According to ML-r²SCAN, BaNi7Sn12 (Im-3) has a plasma frequency of 3.20 eV. According to ML-r²SCAN, Ba₂AgSn₂Sb₃Au₅ (#115) has a plasma frequency of 4.06 eV. According to ML-r²SCAN, Fe₅Ga₃ (#229) has a plasma frequency of 5.44 eV. At the ML-r2SCAN+rVV10 level, Nd₃AgN (#187) shows a plasma frequency of 2.52 eV. At the ML-r2SCAN+rVV10 level, Ba₆MoS₄ (#63) shows a plasma frequency of 1.05 eV. According to ML-r²SCAN, Ti₄YAsN₂ (#187) has a plasma frequency of 2.72 eV. According to ML-r2SCAN+rVV10, Ta2UTe2Se4 (P3m1) has a plasma frequency of 1.23 eV. According to ML-r²SCAN, Mg₇Zr₃Zn₂Ga₂₂ (#6) has a plasma frequency of 4.12 eV. At the ML-r²SCAN level, Y₂BeCo₅BiC₂ (#6) shows a plasma frequency of 1.78 eV. At the ML-r²SCAN level, Fe₂Co₂Ge (#166) shows a plasma frequency of 6.05 eV. At the ML-r²SCAN level, Sc₄RuPd₂Sn (#166) shows a plasma frequency of 3.48 eV. According to ML-r²SCAN, La₃PtGa₃ (#44) has a plasma frequency of 2.44 eV. According to ML-r²SCAN, Zr₃Ag₂Si₄ (#12) has a plasma frequency of 2.69 eV. At the ML-r²SCAN level, V₃Ru₂Ga₂ (#166) shows a plasma frequency of 2.50 eV. At the ML-r²SCAN level, Hf₃Zr₈Ti₂₁N₈ (#221) shows a plasma frequency of 2.32 eV. According to ML-r²SCAN, CaMg2Ag (P2/m) has a plasma frequency of 5.29 eV. At the ML-r2SCAN+U level, Ni2Ag11F19 (R-3m) shows a plasma frequency of 0.72 eV. At the ML-r²SCAN level, AuSn5 (Cmmm) shows a plasma frequency of 8.11 eV. At the ML-r²SCAN level, Ca₂Ta₃C₅ (#10) shows a plasma frequency of 3.05 eV. According to ML-r2SCAN+rVV10, BaNi (#166) has a plasma frequency of 2.33 eV. According to ML-r²SCAN, CrRu3Ge (P4/m) has a plasma frequency of 3.01 eV. According to ML-r²SCAN, Y2ScP3 (I4/mmm) has a plasma frequency of 1.75 eV. At the ML-r²SCAN level, Ba₈Mg₃In₃NiAg (#123) shows a plasma frequency of 2.88 eV. At the ML-r²SCAN level, Zr3Ni2FeZnY2 (Amm2) shows a plasma frequency of 2.15 eV. According to ML-r²SCAN, BaPb2As2 (R-3m) has a plasma frequency of 0.60 eV. According to ML-r²SCAN, Mn₈Ga₅Ag₆O₅ (#6) has a plasma frequency of 2.77 eV. According to ML-r²SCAN, HfTaSi (Pnma) has a plasma frequency of 3.44 eV. According to ML-r²SCAN, EuMg5As4 (P-3m1) has a plasma frequency of 0.38 eV. According to ML-r²SCAN, Mg₃Ti₂TaN₆ (#12) has a plasma frequency of 3.47 eV. According to ML-r²SCAN, CaIrZnGa (R3m) has a plasma frequency of 5.17 eV. At the ML-r2SCAN+rVV10 level, La2YInN (P4/mmm) shows a plasma frequency of 3.12 eV. According to ML-r²SCAN, Sr₂NiSnN (#123) has a plasma frequency of 4.11 eV.